Machine-learning estimates, not calculations

Formula & Method & W$_{sep}$ [J/m^2] \\
\hline
BaSrTi$_{2}$O$_{6}$(110) [perovskite (100)]/SrHfO$_{3}$(001) interface & surrogate r2SCAN+rVV10 & 1.65 \\